Surrogate-model predictions

Pnma PtSi(011) on P4/mmm MnGa(001)
functional: estimated r2SCAN+rVV10
work of separation: 3.13 J m-2

P42/mnm MoO2(001) on P213 OsSi(100)
functional: estimated r2SCAN+rVV10
remark: this method failed a lab check: work of separation
work of separation: 3.06 J m-2

AlF3(01-12) (R-3c)/GaGeTe(0001) (R-3m) interface
functional: estimated r2SCAN+rVV10
work of separation: 0.21 J m-2

TiAl(001) (P4/mmm)/IrGe(011) (Pnma) interface
functional: estimated r2SCAN+rVV10
work of separation: 4.2 J m-2